ML estimates for known or invented materials (not simulated directly)

- orthorhombic InPO<sub>4</sub>(011)/tetragonal AgTcO<sub>4</sub>(001): ML-r²SCAN+rVV10 (remark: this method failed a lab check) work of separation 0.74 J/m²
- CH<sub>6</sub>N<sub>2</sub>OS in No. 14: ML-DFT-r2SCAN mean lattice thermal conductivity with one isotope of each element at 300 K by the Boltzmann equation in r2SCAN 1.75 W/(m K)
- amorphous Si<sub>0.74</sub>Pb<sub>0.15</sub>Y<sub>0.11</sub>O<sub>1.613</sub>N<sub>0.121</sub>: ML-r²SCAN with HSE06's shift (remark: a learned potential made the glass; this method failed a lab check) estimated Tauc gap 4.99 eV
- Ca3Al6Se4S2 in C2, at 300 K: ML-DFT-r2SCAN isotopically pure lattice thermal conductivity 2.83 W/(m K)
- Ba<sub>8</sub>RhPtAu<sub>2</sub> in No. 10: ML-DFT-r2SCAN plasma frequency 1.91 eV
- ReSi on 4H-SiC(0001): ML-r²SCAN with HSE06 band edges (remark: this method failed a lab check) electron barrier 1.31 eV
- amorphous Te17Ge9S74: ML-DFT-HSE06 (remark: a learned potential made the glass) estimated gap without tail states 2.33 eV
- SrAg2P4O12 in P4/nbm: ML-DFT-r2SCAN static dielectric constant 7.4
- LiTiCoGe in No. 216: ML-DFT-HSE06 estimated band gap 1.93 eV
- Cs7KCu4O8 in R3, at 300 K: ML-r²SCAN+rVV10 isotopically pure lattice thermal conductivity 0.61 W/(m K)
- Ba<sub>4</sub>HfO<sub>6</sub> in No. 167: ML-r²SCAN+D4 mean lattice thermal conductivity with one isotope of each element at 300 K by the Boltzmann equation in r2SCAN 2.36 W/(m K)
- amorphous Sn<sub>11</sub>Ge<sub>14</sub>Si<sub>23</sub>Te<sub>52</sub>: ML-r²SCAN+rVV10 (remark: a learned potential made the glass) Young's modulus 25.5 GPa